Estimates, from a fitted model

Columns: ML-estimated rigidity modulus [GPa]; ML-estimated heat of formation [eV atom⁻¹]; ML-estimated thermal conductivity [W m⁻¹ K⁻¹]; ML-estimated Debye temperature [K]; ML-estimated volume per atom [Å³]
Cr2O8PV | 66 -2.41 4.99 579 11.12
Cd2Si0.4655Ru0.0245Sn0.5Bi0.01 | 23 0.02 10.3 197 23.5
Ba2Zn3As2F20 | 22 -2.87 1.32 293 13.26
cubic europium iron oxide Eu2FeO4 (Fd-3m) | 51 -2.86 3.81 361 13.79
Cu0.15Mn2.28Fe0.47Ca0.12Al1.98Si3O12 | 90 -2.91 4.36 714 9.86
intermetallic TbY2 | 23 -0.07 9.5 204 32.6
rubidium cesium oxide Rb1.94Cs0.06O | 9 -1.17 1.25 171 26.1
R-3 Yb6TeS12 | 28 -1.73 1.27 251 22.2
neodymium oxide NdO2 | 64 -3.24 4.62 412 13.93
Dy2BaAl0.4In1.6O7 | 68 -3.08 1.88 409 13.92
TeN2 | 16 0.69 7.3 214 18.88
ordered Cd0.5Zn0.5GeAs2 | 34 -0.17 4.74 277 23.7
chromium tin carbide Cr2SnC | 64 -0.08 15.6 374 12.86
intermetallic SrBi2 | 17 -0.67 11.0 148 33.4
iron silicide Fe3Si2 | 79 -0.33 4.83 493 11.82
dysprosium cadmium nitride DyCdN4 | 46 -0.27 4.24 342 13.59
niobium iridium ruthenium nitride Nb3Ir0.11Ru0.99N1.8 | 130 -0.82 12.0 440 12.82
Fe7GeO10 | 54 -1.65 3.77 493 10.56
GePt2 | 54 -0.39 67 236 16.12
GeO | 33 -1.41 6.4 380 15.04
yttrium strontium copper oxide Y1.93Sr0.07CuO4 | 71 -3.02 5.1 463 12.34
europium iron oxide Eu0.97Fe0.03O0.96 | 56 -3.12 2.47 340 16.96
aluminum fluoride Al0.47F0.53 | 39 -2.62 4.51 488 12.90
europium beryllium vanadium sulfide EuBe2VS6 | 25 -1.31 1.93 301 19.13